{"compound": "monoclinic Y₂Bi₂SbAsS₃", "space_group": "Cm", "method": "ML-r2SCAN+rVV10", "density of states at the Fermi energy [per eV per atom]": 0.038}
{"compound": "hexagonal LiGaSi", "space_group": "P6̄m2", "method": "ML-r2SCAN", "density of states at the Fermi energy [per eV per atom]": 0.10}
{"compound": "tetragonal ZrCu₆Pt", "space_group": "P4/mmm", "method": "ML-r2SCAN", "density of states at the Fermi energy [per eV per atom]": 0.42}
{"compound": "orthorhombic Y₂NiS", "space_group": "Cmcm", "method": "ML-r2SCAN", "density of states at the Fermi energy [per eV per atom]": 0.57}
{"compound": "cubic SbVW₂", "space_group": "F4̄3m", "method": "ML-r2SCAN", "density of states at the Fermi energy [per eV per atom]": 0.42}
{"compound": "Au2PdPt9", "space_group": "P4/mmm", "method": "ML-r2SCAN", "density of states at the Fermi energy [per eV per atom]": 1.2}
{"compound": "monoclinic Ti₄ScSn", "space_group": "C2/m", "method": "ML-r2SCAN", "density of states at the Fermi energy [per eV per atom]": 0.7}
{"compound": "orthorhombic Re₆Mn", "space_group": "Cmcm", "method": "ML-r2SCAN", "density of states at the Fermi energy [per eV per atom]": 0.69}
{"compound": "CuAgAu", "space_group": "P21/m", "method": "ML-r2SCAN", "density of states at the Fermi energy [per eV per atom]": 0.27}
{"compound": "tetragonal LaAlAu₅", "space_group": "P4/mmm", "method": "ML-r2SCAN", "density of states at the Fermi energy [per eV per atom]": 0.38}
{"compound": "orthorhombic Zn₁₂Cu₂BiPt", "space_group": "Fmm2", "method": "ML-r2SCAN", "density of states at the Fermi energy [per eV per atom]": 0.27}
{"compound": "orthorhombic Ba₃La₆Al₁₅Sn₃Pt₁₃", "space_group": "Cmcm", "method": "ML-r2SCAN", "density of states at the Fermi energy [per eV per atom]": 0.43}
{"compound": "tetragonal Mg₃In₄Al", "space_group": "P4/mmm", "method": "ML-r2SCAN", "density of states at the Fermi energy [per eV per atom]": 0.37}
{"compound": "monoclinic Y₃Rh₂Ge", "space_group": "C2/c", "method": "ML-r2SCAN", "density of states at the Fermi energy [per eV per atom]": 0.53}
{"compound": "monoclinic Zr₄V₂Sn₃P₃", "space_group": "C2/c", "method": "ML-r2SCAN", "density of states at the Fermi energy [per eV per atom]": 0.49}
{"compound": "YZrIr7", "space_group": "Ama2", "method": "ML-r2SCAN", "density of states at the Fermi energy [per eV per atom]": 0.8}
{"compound": "tetragonal Mg₂AgIn", "space_group": "P4/mmm", "method": "ML-r2SCAN", "density of states at the Fermi energy [per eV per atom]": 0.32}
{"compound": "Hf2N", "space_group": "P-31m", "method": "ML-r2SCAN", "density of states at the Fermi energy [per eV per atom]": 0.51}
{"compound": "monoclinic CaNi₂Te₉", "space_group": "C2/m", "method": "ML-r2SCAN", "density of states at the Fermi energy [per eV per atom]": 0.48}
{"compound": "monoclinic Y₂ScZrP₄", "space_group": "P2/m", "method": "ML-r2SCAN", "density of states at the Fermi energy [per eV per atom]": 0.22}
{"compound": "monoclinic Cu₈AgSe₂", "space_group": "Cm", "method": "ML-r2SCAN", "density of states at the Fermi energy [per eV per atom]": 0.24}
{"compound": "tetragonal HfPd₄Pt₄", "space_group": "I4/mmm", "method": "ML-r2SCAN", "density of states at the Fermi energy [per eV per atom]": 1.0}
{"compound": "orthorhombic AlGa₂", "space_group": "Cmcm", "method": "ML-r2SCAN", "density of states at the Fermi energy [per eV per atom]": 0.35}
{"compound": "Ag12GaLi3", "space_group": "P4/mmm", "method": "ML-r2SCAN", "density of states at the Fermi energy [per eV per atom]": 0.27}
{"compound": "orthorhombic Sr₂FeB₁₀", "space_group": "Pbam", "method": "ML-r2SCAN", "density of states at the Fermi energy [per eV per atom]": 0.034}
{"compound": "monoclinic Ga₂TaSe₃", "space_group": "P2₁/m", "method": "ML-r2SCAN+rVV10", "density of states at the Fermi energy [per eV per atom]": 0.20}
{"compound": "Co8Cu2In", "space_group": "C2/m", "method": "ML-r2SCAN", "density of states at the Fermi energy [per eV per atom]": 0.64}
{"compound": "monoclinic ZnPdS₄", "space_group": "C2/m", "method": "ML-r2SCAN+rVV10", "density of states at the Fermi energy [per eV per atom]": 0.09}
{"compound": "hexagonal HfPdSn", "space_group": "P6̄2m", "method": "ML-r2SCAN", "density of states at the Fermi energy [per eV per atom]": 0.31}
{"compound": "hexagonal MgSc₁₅Pt₄Pb₉", "space_group": "P6₃/mcm", "method": "ML-r2SCAN", "density of states at the Fermi energy [per eV per atom]": 0.56}
{"compound": "orthorhombic Mn₅Pd₆Ga", "space_group": "Cmmm", "method": "ML-r2SCAN", "density of states at the Fermi energy [per eV per atom]": 0.24}
{"compound": "tetragonal AlPd₅Ga₂", "space_group": "I4/mmm", "method": "ML-r2SCAN", "density of states at the Fermi energy [per eV per atom]": 0.31}